These calculated values have been blurred a little, so none is exact

At the approximate HSE06 level, the Mg_Ga-O_As complex in zinc-blende GaAs shows a location of ε(-1/-2) above the valence band edge of 1.76 eV. At the approximate HSE06 level, Nb on Hf's site next to a vacancy of Hf in monoclinic HfO2 (remark: Nb_Hf–v_Hf(-4) may not be converged; Nb_Hf–v_Hf can rearrange into a lower defect) shows a transition level above valence band (-3/-4) of 4.56 eV. According to approximate HSE06, the P_Si substitutional defect with a vacancy left by a missing Si atom as its nearest neighbour in diamond cubic Si (space group Fd-3m) has a ε(0/-1) above the valence band maximum of 1.19 eV. According to approximate HSE06, a single Zn atom replacing Al paired with a single Al vacancy at nearest-neighbour distance in α-Al2O3 (space group R-3c) (remark: Zn_Al–v_Al(-4) may not be converged; Zn_Al–v_Al can rearrange into a lower defect) has a thermodynamic -3/-4 level above the valence band of 2.9 eV. According to approximate HSE06, Al substituting for Si paired with Cl on the C site in 4H-SiC has a transition level for 0/-1 relative to the VBM of 2.64 eV.